# Estimates from a network trained on simulations (not first-principles results)

- NaMg3(110) [Fm-3m]: ML-r²SCAN+rVV10 work function 3.43 eV
- WMn3C(110) [Pm-3m]: ML-r²SCAN+rVV10 work function 4.39 eV
- ScAlSbPt2Au7(301) [I4/mmm]: ML-r2SCAN work function 4.79 eV
- Ho2Cr2Si2C(20-1) [C2/m]: ML-r2SCAN work function 3.23 eV